# A fitted model's guesses for known or invented materials (not first-principles results)

We ran ML-r²SCAN on HfNdNi in P-62m and found that its bulk over shear modulus is 2.79. When LaSnY in Pnma is calculated with ML-r²SCAN, the bulk over shear modulus is 1.90. When ReAgSb in Im-3m is calculated with ML-r²SCAN, the bulk over shear modulus is 2.78. When Au2Ga2Pt5 in P-3m1 is calculated with ML-r²SCAN, the bulk over shear modulus is 4.53. We ran ML-r²SCAN on Mg7Zn2In2Ga21 in P-4m2 and found that its bulk over shear modulus is 4.29. When BiS2U in P63/mmc is calculated with ML-r²SCAN, the bulk over shear modulus is 3.25. When Ge4Ir2RhSr in R-3m is calculated with ML-r²SCAN, the bulk over shear modulus is 2.39. When Ba3Mg2Bi4 in C2/m is calculated with ML-r2SCAN+rVV10, the bulk over shear modulus is 1.61. We ran ML-r²SCAN on Pr3Al6Si3Ag2Sn in Pm and found that its bulk over shear modulus is 2.01. When Hf2WInPt in P4/mmm is calculated with ML-r²SCAN, the bulk over shear modulus is 2.17. We ran ML-r²SCAN on La2PtRu3 in P1 and found that its bulk over shear modulus is 3.91. When Ga3ZnZr2 in Imm2 is calculated with ML-r²SCAN, the bulk over shear modulus is 1.51. When CuIn2O2S2 in P1 is calculated with ML-r2SCAN+rVV10, the bulk over shear modulus is 2.80. When K2AuAlCl6 in R-3m is calculated with ML-r2SCAN+rVV10, the bulk over shear modulus is 3.17. When Mg14GaAl in P4/mmm is calculated with ML-r²SCAN, the bulk over shear modulus is 1.89. We ran ML-r²SCAN on BRh3Sr in Imma and found that its bulk over shear modulus is 2.47. When MnNiO8Sb2 in P4/mmm is calculated with ML-r2SCAN+U, the bulk over shear modulus is 1.91. When AsBrLa4Te2 in P2/m is calculated with ML-r2SCAN+rVV10, the bulk over shear modulus is 1.98. We ran ML-r2SCAN+U on Mg14Co3O18 in I41/a and found that its bulk over shear modulus is 1.44. We ran ML-r2SCAN+U on NiGaCrO4 in P4122 and found that its bulk over shear modulus is 2.37. We ran ML-r2SCAN+rVV10 on P2Sb6Se3Ti in C2/m and found that its bulk over shear modulus is 1.69. We ran ML-r²SCAN on InK3Rb2S4 in P63mc and found that its bulk over shear modulus is 2.24. When TmMg6Al2Fe4 in I4/mmm is calculated with ML-r²SCAN, the bulk over shear modulus is 1.48. We ran ML-r²SCAN on GaLaRh2Si in I4mm and found that its bulk over shear modulus is 1.73. We ran ML-r2SCAN+U on FeO12Ti5 in P1 and found that its bulk over shear modulus is 2.34. When Ca2Pt5Si2 in P4/mmm is calculated with ML-r²SCAN, the bulk over shear modulus is 2.38. We ran ML-r²SCAN on In2LaMg3 in C2/m and found that its bulk over shear modulus is 1.71. We ran ML-r²SCAN on B2Hf2NRh5 in P4/mbm and found that its bulk over shear modulus is 2.32. When ordered ZnTe0.8S0.2 in Imm2 is calculated with ML-r²SCAN, the bulk over shear modulus is 2.07. When CaSr4Zn in P4/mmm is calculated with ML-r²SCAN, the bulk over shear modulus is 1.67. We ran ML-r²SCAN on Ge3Ho3W2 in Cmcm and found that its bulk over shear modulus is 1.68. When OsRh3Be16Al4 in P3m1 is calculated with ML-r²SCAN, the bulk over shear modulus is 1.150.